Machine-learning estimates, not calculations

| Formula | Space group | System | Theory | Remark | Result |
|---|---|---|---|---|---|
| wurtzite ZnO | - | Al on Zn's site next to N on O's site | estimated HSE06 | - | charge-neutral pair binding energy 1.99 eV |
| MgO | Fm-3m | interstitial Sc diffusion, rock-salt, charge +3 | surrogate r2SCAN | - | rate-limiting migration barrier 2.29 eV |
| zircon, ZrSiO4 | - | La atom occupying a Si site paired with a Co_i interstitial | ML-predicted HSE06 | - | binding energy (positive if they attract) (La_Si(-1) + Co_i(-1) → La_Si–Co_i(-2)) 0.11 eV |
| diamond-cubic Ge | Fd-3m | first-neighbour pair formed by Te on the Ge sublattice and the C interstitial | estimated HSE06 | - | binding energy at E_F = the conduction band's bottom 1.21 eV |
| corundum (Al2O3) | - | C on the Al sublattice next to the F_i defect | ML-predicted HSE06 | shallow levels aren't counted | 0/-2 level, VBM-referenced 5.32 eV |
| monoclinic HfO2 | - | nearest-neighbour configuration of the O_i defect and an extra Cu atom between lattice sites | ML-HSE06 | - | binding energy at E_F = the conduction band's bottom 0.13 eV |
| SiGe, ordered as zinc blende (the real alloy is random) | - | one P atom in place of a host Ge atom next to substitutional Al on the Ge site | ML-predicted HSE06 | - | binding energy (positive if they attract) (Al_Ge(-1) + P_Ge(+1) → Al_Ge–P_Ge(0)) 0.36 eV |
| h-BN | P63/mmc | Fe_B substitution paired with a missing nitrogen atom | surrogate HSE06 | shallow levels aren't counted | (0/-1) level measured from the valence band maximum 3.8 eV |
| cubic BAs | F-43m | Ga on the B site beside Ag on the B site | estimated HSE06 | - | binding energy (positive if they attract) (Ag_B(0) + Ga_B(0) → Ag_B–Ga_B(0)) 0.1 eV |
| SiC | P63mc | Co migration by the vacancy mechanism, 4H, on C's site, paired with a vacancy of C, charge +1 | estimated r2SCAN | - | migration enthalpy 4.93 eV |
| bixbyite In2O3 | Ia-3 | S-on-O substitution in the first coordination shell of the I_O substitutional defect | ML-estimated HSE06 | - | binding energy for I_O(+1) + S_O(0) → I_O–S_O(+1) 0.28 eV |
| C | Fd-3m | Sn on C's site next to interstitial Cu | ML-predicted HSE06 | - | fixed-charge binding energy (q = -1) 0.58 eV |